Calculated results with some random noise added

monoclinic HfO2, Zr(Hf)-Sr(Hf) complex / approximate HSE06 / transition level above valence band (0/-1) 0.89 eV
diamond cubic Si (Fd-3m), Au on Si's site next to C on Si's site / approximate HSE06 / transition level above valence band (+1/0) -0.04 eV